Worth remembering: In0.9Ga0.1As0.67Sb0.33 [F-43m, #216] has an ML-estimated band gap of 0.26 electron volts.
Worth remembering: Ba3K2C3O9F2 has an ML-estimated band gap of 6.18 electron volts.
Worth remembering: GaNa5S4O8 has an ML-estimated band gap of 4.48 electron volts.
Worth remembering: Sn0.8Ba1.2Sb2O2Se3 has an ML-estimated band gap of 0.90 electron volts.
Worth remembering: CoRhP has an ML-estimated incompressibility of 219 gigapascals.
Worth remembering: Ir4H2B0.95Sc0.05S3 has an ML-estimated band gap of 1.49 electron volts.
Worth remembering: In3Os2Ce3 has an ML-estimated Debye temperature of 167 kelvin.
Worth remembering: Ba2Si25 has an ML-estimated Debye temperature of 472 kelvin.
Worth remembering: WS1.98Se0.02 has an ML-estimated atomic volume of 17.82 Å³.
Worth remembering: Mg3Ca4H14 [P-62m, #189] has an ML-estimated lattice constant a of 5.362 Å.
Worth remembering: In0.85Ga0.15OF has an ML-estimated band gap of 4.89 electron volts.
Worth remembering: VPrTe2O8 has an ML-estimated work function φ of 4.74 electron volts.
Worth remembering: defect chalcopyrite Al2HgTe4 has an ML-estimated band gap of 1.89 electron volts.
Worth remembering: LiCa2Ta3O10 [P4/mmm] has an ML-estimated lattice constant a of 3.201 Å.
Worth remembering: SnSe3O8 has an ML-estimated atomic volume of 13.96 Å³.
Worth remembering: Rh4PdMg10 has an ML-estimated modulus of rigidity of 30.0 GPa.